# Predictions of a model fitted to DFT

ML-r2SCAN run on SrMg₂ [R-3m, #166] finished: average sound velocity = 3.01 km s⁻¹
ML-r2SCAN run on ThCo4Ge4 [I41/acd] finished: average sound velocity = 3.11 km s⁻¹
ML-r2SCAN run on KMg16P21Cl12 [Pbcn] finished: average sound velocity = 3.52 km s⁻¹
ML-r²SCAN+rVV10 run on C₈H₁₂CoKN₈ [C2/c, #15] finished: average sound velocity = 2.28 km s⁻¹
ML-r2SCAN run on Ba₂SrSb₆O₁₂ [R-3c, #167] finished: average sound velocity = 2.06 km s⁻¹
ML-r²SCAN+rVV10 run on SnAs₂ [Pa-3, #205] finished: average sound velocity = 2.32 km s⁻¹
ML-r2SCAN run on Ca₅Ir₂ [C2/c, #15] finished: average sound velocity = 2.27 km s⁻¹
ML-r²SCAN+rVV10 run on Sr₃SeS₂ [C2/c, #15] finished: average sound velocity = 3.23 km s⁻¹
ML-r2SCAN run on Ba2CuZn3Ge4 [R-3m] finished: average sound velocity = 2.52 km s⁻¹
ML-r2SCAN run on Cu3NS [P63/mmc] finished: average sound velocity = 2.62 km s⁻¹
ML-r2SCAN run on Be4Sb2O9 [P63mc] finished: average sound velocity = 5.42 km s⁻¹
ML-r2SCAN run on Ca₃PdTi₃ [C2/m, #12] finished: average sound velocity = 2.72 km s⁻¹